Predictions of a model fitted to DFT (not simulated directly):

## orthorhombic In2 O5 Sr2 [Ima2, No. 46], Nd_Sr
ML-HSE06 results
remark: further charges may be stable; 4f levels left out
(+/0) level relative to the valence band maximum: 2.30 eV

## amorphous strontium germanium oxide (Ge/(Sr+Ge) = 0.4)
ML-r2SCAN results
remark: a learned potential made the glass
DC dielectric constant: 11.5